## hexagonal MgMoN₂ in P6₃/mmc, no. 194, substitutional hafnium impurity at the molybdenum site
ML-hybrid DFT (HSE06) results
remark: further charges may be stable
ε(0/1-) − Ev: 0.08 eV

## triclinic (NO)(SO₂)(BF₄) in P-1, no. 2, substitutional bromine impurity at the oxygen site
ML-r2SCAN with HSE06 band edges results
remark: further charges may be stable
ε(0/1-) − Ev: 3.32 eV

## rhombohedral Li₃Sn₂ClF₆ in R-3c, no. 167, missing lithium atom
ML-r2SCAN with HSE06 band edges results
remark: further charges may be stable
ε(0/1-) − Ev: 1.16 eV

## tetragonal Li₂InAlS₄ in I-4, no. 82, missing lithium atom
ML-r2SCAN+rVV10 with HSE06 band edges results
remark: further charges may be stable
ε(0/1-) − Ev: 1.06 eV

## WS2 in P63/mmc, F on S's site
ML-r2SCAN+rVV10 with HSE06 band edges results
remark: further charges may be stable
ε(0/1-) − Ev: 1.41 eV

## TiGeO3 in P21/m, N on O's site
ML-r2SCAN+rVV10 with HSE06 band edges results
remark: further charges may be stable
ε(0/1-) − Ev: 0.77 eV

## orthorhombic KNa₂ScSi₆O₁₅ in Imma, no. 74, substitutional cobalt impurity at the scandium site
ML-hybrid DFT (HSE06) results
remark: further charges may be stable
ε(0/1-) − Ev: 2.72 eV

## orthorhombic CdZn₄Se₄S in Imm2, no. 44, substitutional lithium impurity at the cadmium site
ML-DD-RSH-CAM results
remark: further charges may be stable
ε(0/1-) − Ev: 0.26 eV

## cubic Mg₂Ge in Fm-3m, no. 225, substitutional lithium impurity at the magnesium site
ML-r2SCAN with HSE06 band edges results
remark: further charges may be stable
ε(0/1-) − Ev: 0.02 eV

## HfTi3O8 in P-1, Sm on Hf's site
ML-r2SCAN with HSE06 band edges results
remark: further charges may be stable; 4f levels left out
ε(0/1-) − Ev: 0.78 eV

## triclinic PbAuO₂ in P-1, no. 2, substitutional cobalt impurity at the lead site
ML-r2SCAN with HSE06 band edges results
remark: further charges may be stable
ε(0/1-) − Ev: 1.45 eV

## rhombohedral HgMgSeS in R3m, no. 160, substitutional lithium impurity at the magnesium site
ML-hybrid DFT (HSE06) results
remark: further charges may be stable
ε(0/1-) − Ev: 0.05 eV

## orthorhombic Al₃Zn₂AsS₅ in Pmma, no. 51, sulfur-on-aluminum antisite defect
ML-r2SCAN with HSE06 band edges results
remark: further charges may be stable
ε(0/1-) − Ev: 1.23 eV

## triclinic TiV₇O₁₂ in P1, no. 1, substitutional fluorine impurity at the oxygen site
ML-hybrid DFT (HSE06) results
remark: further charges may be stable
ε(0/1-) − Ev: 1.49 eV

## AgGeSiP3 in Cm, C on P's site
ML-r2SCAN with HSE06 band edges results
remark: further charges may be stable
ε(0/1-) − Ev: 0.02 eV

## orthorhombic Zn₃BeO₄ in Pmn2₁, no. 31, substitutional lithium impurity at the beryllium site
ML-DD-RSH-CAM results
remark: further charges may be stable
ε(0/1-) − Ev: 1.59 eV

## orthorhombic CaMnHf₂Se₆ in Pnn2, no. 34, manganese-on-calcium antisite defect
ML-r2SCAN with HSE06 band edges results
remark: further charges may be stable
ε(0/1-) − Ev: 1.65 eV

## monoclinic CsTaO₃ in C2/m, no. 12, substitutional titanium impurity at the tantalum site
ML-r2SCAN with HSE06 band edges results
remark: further charges may be stable
ε(0/1-) − Ev: 1.24 eV

## triclinic Ga₇AlO₁₂ in P-1, no. 2, substitutional magnesium impurity at the aluminum site
ML-r2SCAN with HSE06 band edges results
remark: further charges may be stable
ε(0/1-) − Ev: 1.21 eV

## rhombohedral Pb₂ZrTiO₆ in R3m, no. 160, substitutional tungsten impurity at the zirconium site
ML-r2SCAN with HSE06 band edges results
remark: further charges may be stable
ε(0/1-) − Ev: 3.38 eV

## Na2CdSiTeSe3 in Cm, Se vacancy
ML-DD-RSH-CAM results
remark: further charges may be stable
ε(0/1-) − Ev: 2.52 eV

## AgGa3P2Se2 in P-4m2, P on Se's site
ML-r2SCAN+rVV10 with HSE06 band edges results
remark: further charges may be stable
ε(0/1-) − Ev: 0.80 eV

## tetragonal Li₈N₂Te in I4₁md, no. 109, substitutional carbon impurity at the nitrogen site
ML-hybrid DFT (HSE06) results
remark: further charges may be stable
ε(0/1-) − Ev: 1.91 eV

## tetragonal MgHgSn₂P₄ in I-4, no. 82, missing phosphorus atom
ML-hybrid DFT (HSE06) results
remark: further charges may be stable
ε(0/1-) − Ev: 0.84 eV

## tetragonal BeIn₂S₄ in I-42m, no. 121, substitutional phosphorus impurity at the sulfur site
ML-DD-RSH-CAM results
remark: further charges may be stable
ε(0/1-) − Ev: 1.86 eV

## Cu3VSe4 in Fmm2, P on Se's site
ML-hybrid DFT (HSE06) results
remark: further charges may be stable
ε(0/1-) − Ev: 0.29 eV

## orthorhombic Ag₂CdGeS₄ in Pmn2₁, no. 31, substitutional tin impurity at the germanium site
ML-DD-RSH-CAM results
remark: further charges may be stable
ε(0/1-) − Ev: 2.27 eV

## tetragonal Mg₂TiO₄ in P4₁22, no. 91, substitutional lithium impurity at the magnesium site
ML-r2SCAN with HSE06 band edges results
remark: further charges may be stable
ε(0/1-) − Ev: 1.21 eV

## monoclinic CaAgYS₃ in P2₁/m, no. 11, calcium-on-yttrium antisite defect
ML-hybrid DFT (HSE06) results
remark: further charges may be stable
ε(0/1-) − Ev: 0.03 eV

## tetragonal BaNiWO₆ in I4₁/a, no. 88, oxygen self-interstitial
ML-hybrid DFT (HSE06) results
remark: further charges may be stable
ε(0/1-) − Ev: 2.07 eV

## cubic Na₃SbO₃ in I-43m, no. 217, substitutional carbon impurity at the oxygen site
ML-r2SCAN with HSE06 band edges results
remark: further charges may be stable
ε(0/1-) − Ev: 3.06 eV

## triclinic Ba₈Al₁₀O₅(BO₃)₁₂ in P-1, no. 2, substitutional iridium impurity at the aluminum site
ML-r2SCAN with HSE06 band edges results
remark: further charges may be stable
ε(0/1-) − Ev: 4.10 eV